Surrogate-model predictions

Task: estimate the ML-estimated HSE06 result for a nearest-neighbor pair of an extra, interstitial Ni atom and Ca substituting for Ga in wurtzite GaN.
Answer: binding energy of the -1 complex 0.33 eV

Task: estimate the estimated HSE06 result for a complex of Cd on the Si sublattice and F at an interstitial site at nearest-neighbour separation in alpha-quartz SiO2.
Answer: pair binding energy (Cd_Si(0) + F_i(0) → Cd_Si–F_i(0)) 1.42 eV

Q: What does surrogate HSE06 give for Ba substituting for Al and an interstitial K atom side by side in wurtzite AlN [P63mc]?
A: The binding energy (positive if they attract) (between neutral defects) is 4.97 eV.

Task: estimate the estimated HSE06 result for a Si_Zr substitution paired with substitutional Zr on the O sublattice in monoclinic ZrO2 [P21/c].
Answer: binding energy (Fermi level at mid-gap) 2.72 eV

Q: What does surrogate HSE06 give for the 1NN complex of one O atom in an interstitial position with the N-on-O substitution in HfZrO4 [Pc] (an ordered alloy)?
A: The binding energy for N_O(+3) + O_i(0) → N_O–O_i(+3) is 2.44 eV.

Q: What does ML-HSE06 give for a complex of an interstitial O atom and a single S atom replacing Ge at nearest-neighbour separation in diamond-cubic Ge [Fd-3m]?
A: The Fermi-level-dependent binding energy at mid-gap is 0.55 eV.

Task: estimate the ML-estimated HSE06 result for the Cu interstitial adjacent to Ni on the Hf sublattice in monoclinic HfO2 [P21/c].
Answer: association energy for Ni_Hf(-2) + Cu_i(0) → Ni_Hf–Cu_i(-2) 1.57 eV

Q: What does ML-predicted HSE06 give for Mg occupying one Si site and the Bi_Si substitutional defect side by side in zinc-blende SiGe (an ordered alloy)?
A: The neutral binding energy is 1.33 eV.

Task: estimate the ML-estimated HSE06 result for the F_i defect paired with S occupying one C site at nearest-neighbour distance in 3C-SiC [F-43m].
Answer: binding energy (positive if they attract) (between neutral defects) 3.34 eV

Q: What does estimated HSE06 give for Au at a site normally held by Si and a single Au atom replacing Si on neighbouring sites in silicon?
A: The complex binding energy, Au_Si(-1) + Au_Si(0) → Au_Si–Au_Si(-1) is 1.57 eV.

Q: What does estimated HSE06 give for As at an Al site paired with a Co interstitial in α-Al2O3?
A: The binding energy (positive if they attract) (between neutral defects) is 2.13 eV.

Q: What does ML-estimated HSE06 give for Si occupying one In site in the first coordination shell of Be substituting for In in bixbyite In2O3 [Ia-3]?
A: The energy lowering upon pairing, Be_In(+1) + Si_In(+1) → Be_In–Si_In(+2) is 0.76 eV.